According to ML-r2SCAN, the Co5 Rh6 Sn1(20$\bar{2}$1) surface (P$\bar{3}$m1, #164) has a vacuum work function of 4.7 eV.
According to ML-r2SCAN, the Al2 Er1 In2(101) surface (P4/nmm, #129) has a vacuum work function of 3.8 eV.
According to ML-r²SCAN+rVV10, the Bi2 Ir1 Y6(11$\bar{2}$0) surface (P$\bar{6}$2m, #189) has a vacuum work function of 3.1 eV.
According to ML-r2SCAN, the Fe3 Mn1 N4(11$\bar{2}$3) surface (R3m, #160) has a vacuum work function of 4.6 eV.
According to ML-r2SCAN, the Au2 Hf3 Pt2 Ta3(01$\bar{1}$) surface (P$\bar{1}$, #2) has a vacuum work function of 4.2 eV.
At the ML-r2SCAN level, the Au1 Ga1 Pd1 Zn1(210) surface (F$\bar{4}$3m, #216) shows a vacuum work function of 4.6 eV.
According to ML-r2SCAN, the (001) surface of TiAuGaAl (Pmmm) has a vacuum work function of 4.3 eV.
According to ML-r2SCAN, the Au5 Ga8 K1(0001) surface (P$\bar{3}$m1, #164) has a vacuum work function of 1.8 eV.
At the ML-r2SCAN level, the (10-11) surface of BeGa2 (P6/mmm) shows a vacuum work function of 4.3 eV.
According to ML-r2SCAN, the Al1 Er1 Sn1(101) surface (Pnma, #62) has a vacuum work function of 3.8 eV.
At the ML-r2SCAN level, the B2 Ca3 Ni7(0001) surface (R$\bar{3}$m, #166) shows a vacuum work function of 2.6 eV.
According to ML-r²SCAN+rVV10, the P1 Sc4 Ta1 Te4(10$\bar{1}$4) surface (R$\bar{3}$m, #166) has a vacuum work function of 3.7 eV.